# Approximate values from a learned model

GaVO4 in P2/c, (010) surface, from the bulk band edges; ML-HSE06 hybrid DFT; ionization energy: 8.70 eV
HfGeTe4 in I41/a, (101) surface; ML-r2SCAN+rVV10; ionization energy: 4.98 eV
Sr5GaMg2 in Immm; ML-r2SCAN meta-GGA; plasma frequency: 2.46 eV
amorphous Li55P25Fe20 oxide; ML-r2SCAN+rVV10 (remark: a learned potential made the glass); density: 3.09 g/cm³
BaP2O6 in C2/m, point defect O_{i}; ML-HSE06 hybrid DFT (remark: further charges may be stable); transition level above valence band (+1/0): 1.37 eV
Cmcm Pd3S(001) on I4/mcm Pt3Ge(101); ML-r2SCAN+rVV10 (remark: this method failed a lab check); work of separation: 2.74 J/m²
Sr2Sc2Te5(011) surface in P212121; ML-r2SCAN meta-GGA; ionization energy: 4.87 eV
CsBe2(BO3)F2 in I-4; ML-r2SCAN meta-GGA; static dielectric constant: 5.61
CdNiGe2O6 in C2/c; ML-r2SCAN+U (remark: without LO-TO splitting); highest zone-center phonon: 846 cm⁻¹
BaNd2O4(001) surface in Pnma; ML-r2SCAN meta-GGA (remark: 4f levels left out); ionization energy: 4.84 eV
a-Si0.69Ta0.23Al0.08Ox; ML-r2SCAN meta-GGA (remark: a learned potential made the glass); formation energy: -2.93 eV/atom
GaP0.875N0.125/Al0.125In0.875P heterojunction, (001) orientation, at the in-plane lattice constant of InAs; ML-HSE06 + SOC (remark: this method failed a lab check); electron barrier from the first layer into the second: 0.26 eV
Au, dilute-limit Al incorporation; ML-r2SCAN meta-GGA; heat of solution from its element: -0.82 eV
amorphous gallium yttrium oxide (Y/(Ga+Y) = 0.13); ML-r2SCAN meta-GGA (remark: a learned potential made the glass); static dielectric constant: 12.2
La2AgIn in Pmm2; ML-r2SCAN meta-GGA; plasma frequency: 2.83 eV
IrZn/a-HfSiO4 interface; ML-r2SCAN meta-GGA (remark: a learned potential made the glass; this method failed a lab check); effective work function: 4.25 eV